Surrogate-model predictions

- tetragonal Nb₃B₂(110)/CsCl-type SmRh(111) interface: ML-estimated r²SCAN+rVV10 work of separation 4.1 J/m²
- cubic La(111)/tetragonal TiSb₂(101) interface: ML-estimated r²SCAN+rVV10 work of separation 2.3 J/m²
- MoSi2-type TaNi₂(001)/orthorhombic KO(010) interface: ML-estimated r²SCAN+rVV10 (remark: this method failed a lab check: work of separation) work of separation 0.8 J/m²
- rock-salt InTe(111)/trigonal CaCd₂P₂(10-11) interface: ML-estimated r²SCAN+rVV10 (remark: this method failed a lab check: work of separation) work of separation 0.6 J/m²
- Pm-3m YPd3(100) on I4/mcm Mo2B(211): ML-estimated r²SCAN+rVV10 work of separation 3.8 J/m²
- fcc Pd(111)/tetragonal SnO₂(110) interface: ML-estimated r²SCAN+rVV10 (remark: this method failed a lab check: work of separation) work of separation 1.6 J/m²
- tetragonal FePd(101)/cubic PtSn₂(111) interface: ML-estimated r²SCAN+rVV10 work of separation 2.2 J/m²
- cubic MgPd(110)/orthorhombic Sr₂Nb₂O₇(010) interface: ML-estimated r²SCAN+rVV10 (remark: this method failed a lab check: work of separation) work of separation 1 J/m²